Estimated by a model fitted to DFT

P63/mmc Ti2InN(0001) on Pbca ZnAs(001)
functional: ML-estimated r2SCAN+rVV10
remark: this method failed a lab check: work of separation
work of interfacial separation: 3.03 J m-2

Ir(111) on SrMoO3(110) (cubic perovskite structure)
functional: ML-estimated r2SCAN+rVV10
remark: this method has passed no lab check, and failed one on pairs that react
work of separation (WoS): 2.3 J m-2

ScRh$_3$ (100) on top of hexagonal NbN (10$\bar{1}$1)
functional: ML-estimated r2SCAN+rVV10
work of interfacial separation: 4.61 J m-2

α-W (111) on top of Pd (110)
functional: ML-estimated r2SCAN+rVV10
work of interfacial separation: 5.59 J m-2

Imma MgB7(011) on C2/m SrBi2O4(100)
functional: ML-estimated r2SCAN+rVV10
work of interfacial separation: 0.87 J m-2

Al (110) on top of Mg$_2$Sn (111)
functional: ML-estimated r2SCAN+rVV10
remark: this method failed a lab check: work of separation
work of interfacial separation: 1.07 J m-2

Si$_2$N$_2$O (100) on top of Ta$_2$O$_5$ (100)
functional: ML-estimated r2SCAN+rVV10
work of interfacial separation: 3.02 J m-2

B-terminated AlB$_2$ (0001) (aluminium diboride type) covered by Ir (111)
functional: ML-estimated r2SCAN+rVV10
remark: this method has passed no lab check, and failed one on pairs that react
work of separation (WoS): 3.72 J m-2

Hf$_2$Si (001) on top of Ag$_2$SiS$_3$ (001)
functional: ML-estimated r2SCAN+rVV10
remark: this method failed a lab check: work of separation
work of interfacial separation: 2.69 J m-2

hexagonal GaN (10$\bar{1}$0) on top of MgCN$_2$ (01$\bar{1}$2)
functional: ML-estimated r2SCAN+rVV10
work of interfacial separation: 1.58 J m-2

SmRh (110) on top of Ho (10$\bar{1}$0)
functional: ML-estimated r2SCAN+rVV10
work of interfacial separation: 2.84 J m-2

Pt(001) on KBr(001) (rock salt structure)
functional: ML-estimated r2SCAN+rVV10
remark: this method failed a lab check: a work of adhesion's change between two substrates
work of separation (WoS): 0.67 J m-2